A fitted model's guesses for possibly hypothetical materials (not simulated directly)

| formula | symmetry | case | method | remark | result |
|---|---|---|---|---|---|
| ScRu/AlGaSb2 (110) interface | - | - | ML-r²SCAN with HSE06 band edges | this method failed a lab check | φBn 0.4 eV |
| PtPb on amorphous ZrO2 | - | - | ML-r2SCAN meta-GGA | a learned potential made the glass | work of separation with slabs frozen at the interface geometry 0.3 J m⁻² |
| Fm-3m LuN(100) on Fm-3m CaF2(111), fit 2 | - | - | ML-r²SCAN+rVV10 with HSE06 band edges | - | VBM of LuN relative to CaF2 6.2 eV |
| BaO-terminated BaSnO3 (001)–Mo (110) interface | - | - | ML-r²SCAN+rVV10 with HSE06 band edges | - | φBn -0.6 eV |
| Co2Ni5Pt2 | F-43m | - | ML-r2SCAN meta-GGA | - | ΔEf 0.0 eV per atom |
| Fm-3m Pt(111) on R-3m Bi2Te2Se(0001) | - | - | ML-r²SCAN+rVV10 with HSE06 band edges | this method failed a lab check | φBn -0.5 eV |
| ScAl15 | P-6m2 | - | ML-r2SCAN meta-GGA | - | Drude plasma energy ħΩ_p 6.9 eV |
| Zn2P2O7 | P-4m2 | O vacancy | ML-DD-RSH-CAM | further charges may be stable | charge-state transition level (0/+1) referenced to the VBM 4.2 eV |
| NaI | R-3m | (01-12) surface | an ML model of the study of adsorption in HSE06+D4 (starting from r²SCAN's structures) | - | E_ads(H) from HSE06+D4 2.0 eV |
| SrGe on 6H-SiC(000-1) | - | - | ML-r2SCAN meta-GGA | - | interface energy 1.8 J m⁻² |
| C15H12BrPO | P21, no. 4 | - | ML-r²SCAN+rVV10 | - | electron effective mass 6 m_e |
| SrPb3Fe4O16In4 | Pm, no. 6 | - | ML-r²SCAN+U+rVV10 | - | ΔEf -1.8 eV per atom |
| Nb13KO33(001) surface | P1, no. 1 | - | ML-r2SCAN meta-GGA | - | ionization potential 6.6 eV |
| LaAl7Cu4Sn | Pc | - | ML-r2SCAN meta-GGA | - | modulus of rigidity 56 GPa |
| 1L h-BN in contact with VSe2 | - | - | ML-r²SCAN+rVV10 | - | unrelaxed interfacial cleavage energy 0.3 J m⁻² |
| C30H48O2 | P-1, no. 2 | Nb_H | ML-HSE06 hybrid DFT | further charges may be stable | charge-state transition level (0/+1) referenced to the VBM 2.4 eV |